Machine-learning estimates, not calculations

SiC, vacancy-mediated La_C (V_C partner) with charge -1, 4H by ML-predicted r2SCAN → rate-limiting migration barrier 4.74 eV
monoclinic HfO2, Ti occupying one Hf site and the P_Hf substitutional defect side by side by surrogate HSE06 → pair binding energy at total charge -4 -0.23 eV
α-Al2O3, interstitial Ni atoms in the +1 charge state by estimated r2SCAN → migration barrier 2.16 eV
low quartz (SiO2), Al_Si substitutional defect and O at an interstitial site on neighbouring sites by ML-predicted HSE06 → fixed-charge binding energy for Al_Si(0) + O_i(0) → Al_Si–O_i(0) 1.67 eV
monoclinic ZrO2, Nb substituting for Zr with interstitial Cu as its nearest neighbour by ML-HSE06 → binding energy for Nb_Zr(+1) + Cu_i(+3) → Nb_Zr–Cu_i(+4) -0.3 eV
Hf0.5Zr0.5O2 in hafnia's polar orthorhombic form, with Hf and Zr in alternate (001) planes, one Zn atom in place of a host Zr atom directly beside the Al_Hf substitutional defect by ML-estimated HSE06 (remark: shallow levels aren't counted) → transition level above valence band (+1/0) 0.61 eV
wurtzite GaN, nearest-neighbor pair of substitutional Ti on the Ga sublattice and Hf substituting for Ga by ML-estimated HSE06 (remark: shallow levels aren't counted) → +2/+1 level, VBM-referenced 2.32 eV
Si (space group Fd-3m), vacancy-assisted Ca on Si sites (with V_Si) carrying total charge 0, diamond-cubic by estimated HSE06 → activation energy for migration 2.55 eV
wurtzite AlN, strontium in place of one aluminum atom beside iron at an aluminum site by estimated HSE06 → fixed-charge binding energy for Fe_Al(-1) + Sr_Al(-1) → Fe_Al–Sr_Al(-2) -0.34 eV
monoclinic Ga2O3, I on O's site next to N on O's site by ML-predicted HSE06 (remark: shallow levels aren't counted) → CBM-referenced depth of ε(+1/0) 2.17 eV